| formula | symmetry | method | CBM effective mass [m_0] |
|---|---|---|---|
| NiMnO2F2 | #13 | ML-r2SCAN+U | 3.7 |
| ZnCoGeO4 | #63 | ML-r2SCAN+U | 0.32 |
| La2MgIrO6 | P21/c | ML-r2SCAN meta-GGA | 6.3 |
| CaVP2O7 | #2 | ML-r2SCAN+U | 0.57 |
| Gd6Ga4B3O11F17 | #4 | ML-r2SCAN meta-GGA | 28 |
| Rb2Ba3GaTa3O13 | #63 | ML-r2SCAN+rVV10 | 0.63 |
| Cs4CaHg2Cl10 | #62 | ML-r2SCAN meta-GGA | 0.72 |
| SrBa3Ti4O12 | #204 | ML-r2SCAN+U | 0.70 |